Estimates, from a fitted model

Columns: ML-estimated bandgap [eV]; ML-estimated incompressibility [GPa]; ML-estimated room-temperature thermal conductivity [W/(cm K)]
Nd0.2Ce0.8N, 0.9, 140, 0.050
MnAsS3, 2.1, 32, 0.0280
Er1.2Gd0.8O3, 5.4, 140, 0.0382
AsPSe3, 1.9, 19, 0.0134
VBiS0.16Se1.84O8, 2.3, 45, 0.0130
Sr3Cu2Cl2O4, 1.5, 77, 0.0305
Ti4Ni3Na2O12, 2.4, 140, 0.0269
Cd0.9Ba0.1O, 2.6, 130, 0.0278
N0.03Li0.97SnAsSe4, 1.4, 21, 0.0077
RbGaSe2, 2.7, 24, 0.0147
Nd(InS2)2, 1.4, 69, 0.0121
As1.2P0.8Se3, 2.0, 17, 0.0122
SnCs3Se3, 2.3, 14, 0.00486
Tm4K4Ge6H2O21, 5.1, 75, 0.0200
Cl2Se0.12S1.88O13, 5.1, 13, 0.0201
LiTe2.94S0.06, 0.65, 20, 0.0086
Nb6CsO3N2H4Cl3, 2.0, 62, 0.056
CsZrWO6, 3.6, 90, 0.0195
Ba0.9Mg0.1Au2S2, 2.4, 39, 0.0082
BiSnTe3, 0.17, 35, 0.0062
Cd0.2In2.4Te4Ag0.396Cu0.004, 0.69, 28, 0.0099
Al2Sn2O7, 4.8, 220, 0.067
K0.2Na1.8Be4B4O11, 6.7, 55, 0.0348
In2KCl7, 4.7, 14, 0.0086
HoNdO3, 5.3, 150, 0.0218
Cd6PSe5Br, 1.7, 43, 0.0100
ZnSiB6, 1.9, 150, 0.161
FeInK2O4, 2.6, 90, 0.0441
Fe5Ba9S12F7, 1.4, 54, 0.0179
In7S10, 2.0, 61, 0.0245
Sr0.01Eu0.99Cu2GeS4, 2.3, 63, 0.0135
Ta2MgSr3O9, 4.5, 150, 0.0298